# Values estimated by a neural network for known or invented materials (not simulated directly)

## Ru₃Ta₄ (space group I4/mmm)
ML-DFT-r2SCAN results
incompressibility K: 251 GPa

## Ni₃Cu₃Sr₄O₁₁ (space group Pm)
ML-r2SCAN+U results
density ρ: 5.78 g/cm^3

## In₂PtTe₅ (space group Pmma)
ML-r2SCAN+rVV10 results
cell volume per atom: 30.5 Å³/atom

## Au₃HfSc₂ (space group P3̄m1)
ML-DFT-r2SCAN results
Fermi-level density of states g(EF) in the presence of SOC: 0.70 per eV per atom

## Zn₂Sc₃Si₃ (space group Cmcm)
ML-DFT-r2SCAN results
R at the reflectance dip: 45.1 %

## IrNiSc₃ (space group Pmmn)
ML-DFT-r2SCAN results
magnitude of the spin polarization at the Fermi level: 3.9 %

## GeTe2 (space group I-42d), at 300 K
ML-r2SCAN+rVV10 results
c-axis lattice thermal conductivity: 1.54 W/mK

## Na8Ca3Fe2Pb2O14 (space group P1)
ML-r2SCAN+U results
first moment of the normalized phonon density of states: 286 1/cm

## Rh₉Ag₆InAl₁₂Y₅ (space group P2/m)
ML-DFT-r2SCAN results
spectral extent of optical hyperbolicity: 0.000 eV

## SnGa₂SrN₄ (space group I4̄2m), 300 K
ML-DFT-r2SCAN results
κph: 12.9 W/mK

## In₆PtSc₂ (space group P3̄m1)
ML-DFT-r2SCAN results
density ρ: 7.97 g/cm^3

## ZnSiAsSb (space group Cc), vacant antimony site (VSb), in the growth regime where the defect forms most readily
ML-r2SCAN with HSE06 band edges results
remark: further charges may be stable
E_form at the VBM (q = 0): 2.40 eV

## PuK₃I₂Cl₆ (space group C2/m)
ML-r2SCAN+U shifted to the HSE06 gap results
E_onset (direct absorption, α = 10/μm): 1.49 eV

## CoPd3Ge2 (space group P-62m)
ML-DFT-r2SCAN results
largest intraband plasma frequency: 3.16 eV

## PtCaTeO₆ (space group P312)
ML-DFT-r2SCAN results
highest electromechanical coupling constant K² (thickness mode): 0.30 %

## V₃CdO₅ (space group Pccm)
ML-r2SCAN+U results
splitting between the lowest CB and the next like-spin CB: 0.02 eV